Please note that all values here are machine-learned estimates of the indicated method's results, not actual calculations or measurements. Some random noise has been added.

Using estimated r2SCAN meta-GGA, we find that the relaxed separation work for the interface between Cu (111) and Ta3N5 (011) (pseudobrookite structure) containing 8.9e14 atoms/cm² of chlorine (remark: not checked against measurements) is 0.16 J m-2.
The estimated HSE06 hybrid DFT functional places the interstitial trapping energy (energy before capture minus energy after, neutral charge states throughout) for an interstitial zinc atom held at a complex of one vacancy and three P on adjoining lattice sites in silicon at 4.37 eV.
Based on estimated r2SCAN+rVV10, the film-substrate work of separation (including relaxation, with the impurity remaining on the surface where it is more stable) for a layer of Ag (001) on a substrate of WO2 (111) (tugarinovite structure) with chromium at a dose of 1.2e15 cm^-2 sandwiched between them (remark: this method has passed no lab check, and failed one on pairs that react) is estimated at 2.32 J m-2.
With estimated r2SCAN meta-GGA, the work of separation after relaxation for the Ni (001)/O-terminated PtCoO2 (0001) (delafossite structure) interface after the addition of 4.2 nitrogen atoms per square nanometre (remark: not checked against measurements) is 2.03 J m-2.
